# Output of a DFT surrogate for possibly hypothetical materials (not calculations)

ML-r2SCAN with HSE06 band edges predicts that Zr$_5$Pb$_3$ deposited on c-BN(001) (remark: this method failed a lab check) has an electron barrier of 3.04 eV. ML-r2SCAN with HSE06 band edges predicts that YIr2 on SiGe(110) (remark: this method failed a lab check) has an electron barrier of 0.65 eV. ML-r2SCAN with HSE06 band edges gives titanium disilicide deposited on c-BN(110) (remark: this method failed a lab check) an electron barrier of 2.93 eV. ML-r2SCAN with HSE06 band edges predicts that YGa deposited on H-terminated diamond(100) (remark: this method failed a lab check) has an electron barrier of 3.46 eV. ML-r2SCAN with HSE06 band edges predicts that manganese monoboride deposited on beryllium telluride (110) (remark: this method failed a lab check) has an electron barrier of 1.58 eV. ML-r2SCAN with HSE06 band edges predicts that ruthenium deposited on 3C-SiC(100) (remark: this method failed a lab check) has an electron barrier of 0.66 eV. ML-r2SCAN with HSE06 band edges predicts that In on 4H-SiC(000-1) (remark: this method failed a lab check) has an electron barrier of 2.61 eV. ML-r2SCAN with HSE06 band edges predicts that HfMo$_2$ deposited on β-Ga$_2$O$_3$(100) (remark: this method failed a lab check) has an electron barrier of 0.24 eV. ML-r2SCAN with HSE06 band edges predicts that TaIr3 on InP(001) (remark: this method failed a lab check) has an electron barrier of 0.41 eV. ML-r2SCAN with HSE06 band edges gives HfNi$_2$Ga deposited on AlGaN$_2$(000$\bar{1}$) (remark: this method failed a lab check) an electron barrier of 2.08 eV. ML-r2SCAN with HSE06 band edges predicts that ZrNi$_2$Ga deposited on boron phosphide (110) (remark: this method failed a lab check) has an electron barrier of 1.41 eV. ML-r2SCAN with HSE06 band edges gives Mo2N on β-Ga2O3(100) (remark: this method failed a lab check) an electron barrier of 0.45 eV. ML-r2SCAN with HSE06 band edges predicts that tantalum deposited on AlGaN$_2$(10$\bar{1}$0) (remark: this method failed a lab check) has an electron barrier of 1.47 eV. ML-r2SCAN with HSE06 band edges gives IrSn2 on 6H-SiC(000-1) (remark: this method failed a lab check) an electron barrier of 1.24 eV. ML-r2SCAN with HSE06 band edges predicts that TaNi$_2$Ga deposited on N-terminated diamond(100) (remark: this method failed a lab check) has an electron barrier of 3.45 eV. ML-r2SCAN with HSE06 band edges predicts that Er$_5$Ga$_3$ deposited on germanium(110) (remark: this method failed a lab check; 4f levels left out) has an electron barrier of 0.50 eV.